Output of a DFT surrogate for possibly hypothetical materials.

We ran ML-r²SCAN on RhCo2IrBa in Imm2 and found that its cohesive energy of the solid is 4.8 eV/atom.

We ran ML-r²SCAN on Ta2F3 in Fdd2 and found that its cohesive energy of the solid is 6.2 eV/atom.

We ran ML-r²SCAN on Ga12Zn5Al11Ba6 in Pmc2_1 and found that its cohesive energy of the solid is 3.0 eV/atom.

We ran ML-r²SCAN+rVV10 on GaAl5Te6 in C2/m and found that its cohesive energy of the solid is 3.4 eV/atom.

When Co6NiPt in P-6m2 is calculated with ML-r²SCAN, the cohesive energy of the solid is 4.9 eV/atom.

We ran ML-r²SCAN on La4Ge2C in Cmce and found that its cohesive energy of the solid is 5.2 eV/atom.

When ZnH4N4O4 in C2/c is calculated with ML-r²SCAN+rVV10, the cohesive energy of the solid is 3.8 eV/atom.

When PaLa2O5 in Pnma is calculated with ML-r²SCAN, the cohesive energy of the solid is 7.3 eV/atom.

When Sr5Pt2Bi in Pm is calculated with ML-r²SCAN, the cohesive energy of the solid is 3.6 eV/atom.

We ran ML-r²SCAN+rVV10 on BaZnIn3Ge3Bi3 in Imm2 and found that its cohesive energy of the solid is 3.0 eV/atom.

When MgZnBeS3 in Pna21 is calculated with ML-r²SCAN+rVV10, the cohesive energy of the solid is 4.0 eV/atom.

When Si4Ag3Au2 in C2/m is calculated with ML-r²SCAN, the cohesive energy of the solid is 3.7 eV/atom.